Machine-learning estimates, not calculations

According to ML-r2SCAN+rVV10, cubic MgAu(100) on top of orthorhombic Ba<sub>5</sub>Sb<sub>4</sub>(100) (remark: this method failed a lab check: work of separation) has a work of separation (WoS) of 1.54 J/m2.